Surrogate-model predictions

With ML-predicted HSE06, we obtain for the Mnᵢ-Fᵢ complex in HfO₂ (hafnium dioxide) (Pca2₁) a binding energy (positive if they attract) (Fermi level at the conduction band's bottom) of 0.14 eV.